Machine-learning estimates, not calculations

Pnma CoB(001) on Pmmm KAuO2(011) was studied in ML-r2SCAN+rVV10 (remark: this method failed a lab check: work of separation), where its work of separation equals 1.28 J/m².

Within ML-r2SCAN+rVV10, a FeNi(001)/ZrGe(110) junction is found to have a work of separation of 3.04 J/m².

Within ML-r2SCAN+rVV10, P6/mmm LaCu2(10-10) on P4/mmm TiAl(101) is found to have a work of separation of 2.85 J/m².

Within ML-r2SCAN+rVV10, a monoclinic MoO2(010)/CuS(0001) junction is found to have a work of separation of 0.76 J/m².

Within ML-r2SCAN+rVV10, Pnma HfSi(001) on I4/mmm WSi2(110) is found to have a work of separation of 3.17 J/m².

Within ML-r2SCAN+rVV10, P4/mmm CoPt(100) on P-3m1 Sb2Te(0001) is found to have a work of separation of 2.26 J/m².

Within ML-r2SCAN+rVV10, Fd-3m ZnAl2O4(111) on P63/mmc WSe2(0001) is found to have a work of separation of 0.85 J/m².

a PtP2(100)/NaCl(100) junction was studied in ML-r2SCAN+rVV10, where its work of separation equals 0.34 J/m².

P63/mmc Ti2AlC(0001) on P-62m SrP(10-10) was studied in ML-r2SCAN+rVV10 (remark: this method failed a lab check: work of separation), where its work of separation equals 2.51 J/m².

Within ML-r2SCAN+rVV10, Ni(111) on Ta2C(01−11) (anti-CdI2 structure) (remark: this method has passed no lab check, and failed one on pairs that react) is found to have a work of separation of 4.27 J/m².

Within ML-r2SCAN+rVV10, TiAl(101) on top of TaB(101) (remark: this method has passed no lab check, and failed one on pairs that react) is found to have a work of separation of 4 J/m².

Within ML-r2SCAN+rVV10, a CuS(0001)/B13C2(0001) junction is found to have a work of separation of 2.56 J/m².